These calculated values have been blurred a little, so none is exact.

Next is the phosphorus(010)/NdRhO3(100) heterojunction (remark: 4f levels left out), where approximate r²SCAN+rVV10 with HSE06 band edges puts the conduction offset (film less substrate) at about -0.32 eV.
The conduction offset (film less substrate) for the zirconium molybdate (001)/trigonal silicon nitride (10-10) heterojunction, according to approximate r²SCAN+rVV10 with HSE06 band edges, is -4.55 eV.
The approximate r²SCAN+rVV10 with HSE06 band edges functional places the conduction offset (film less substrate) for the CdZnTe2(100) [zincblende (110)]/lanthanum phosphide (100) heterojunction at about 1.61 eV.
The conduction offset (film less substrate) obtained with approximate r²SCAN+rVV10 with HSE06 band edges for the scandium oxide (110)/AlGaAs2(112) [zincblende (110)] heterojunction is 0.65 eV.
Question: For the tetragonal barium titanate (100)/PZT 50/50 (110) [perovskite (100)] heterojunction, what is the conduction offset (film less substrate) in approximate r²SCAN+rVV10 with HSE06 band edges? Answer: about -0.52 eV.
The value we adopt for the approximate r²SCAN+rVV10 with HSE06 band edges conduction offset (film less substrate) of P3121 Te(10-10) on Ama2 Sr2GeSe4(100) is about -1.27 eV.
The approximate r²SCAN+rVV10 with HSE06 band edges number for the conduction offset (film less substrate) of P42/mnm GeO2(100) on P-3m1 SrZn2As2(0001) is -1.12 eV.
Going by approximate r²SCAN+rVV10 with HSE06 band edges, the conduction offset (film less substrate) for the chromium nitride (100)/potassium magnesium hydride (110) heterojunction should be -0.10 eV.
Question: For the tellurium(10-10)/magnesium aluminate (100) heterojunction, what is the conduction offset (film less substrate) in approximate r²SCAN+rVV10 with HSE06 band edges? Answer: about -2.30 eV.
We report the approximate r²SCAN+rVV10 with HSE06 band edges conduction offset (film less substrate) for the dicalcium silicide (001)/cadmium cyanamide (01-12) heterojunction as -0.87 eV.
Approximate r²SCAN+rVV10 with HSE06 band edges | the rhombohedral molybdenum disulfide (0001)/cesium germanium iodide (11-20) heterojunction | conduction offset (film less substrate) | about -0.29 eV
Based on approximate r²SCAN+rVV10 with HSE06 band edges, the conduction offset (film less substrate) for the silica(100) (I-42d)/RbSmS2(10-14) heterojunction (remark: 4f levels left out) is estimated at 1.84 eV.
